Similarly, the ML-estimated out-of-plane lattice constant of SrTi0.2Mg3Si0.8N4 (space group I4_1/a, tetragonal) is 6.63 Å.
Students should remember that BaGe4 (I4/mmm, tetragonal) has an ML-estimated lattice parameter c of 0.757 nm.
LaZrGe (I4_1md, tetragonal); ML-estimated c lattice parameter; 1.07 nm
IIRC the ML-estimated lattice parameter c of Sr4LiTa3S12 [P6_3mc, hexagonal] is around 9.48 Å.